## Ba15SnTe8O40 (space group P1, no. 1), vacancy on the O sublattice (V_O), growth conditions giving the lowest defect formation energy
ML-r²SCAN with HSE06 band edges results
remark: further charges may be stable
defect formation energy at mid-gap: 0.82 eV

## ScInSe2 (space group R-3m, no. 166), Ga replacing Sc (Ga_Sc)
an ML model of the study of a defect (r²SCAN+rVV10, against HSE06's band edges) results
remark: further charges may be stable
E_f(defect) at EF = (EV + EC)/2 for the most favorable chemical potentials: -0.01 eV

## Li2SrGeTe4 (space group I-42m, no. 121), Te-on-Sr antisite defect (Te_Sr), growth conditions giving the lowest defect formation energy
ML-r²SCAN+rVV10 with HSE06 band edges results
remark: further charges may be stable
defect formation energy at mid-gap: 1.52 eV

## NaTaWS4 (space group Pmmn, no. 59), N replacing S (N_S), growth conditions giving the lowest defect formation energy
ML-r²SCAN+rVV10 with HSE06 band edges results
remark: further charges may be stable
defect formation energy at mid-gap: 0.92 eV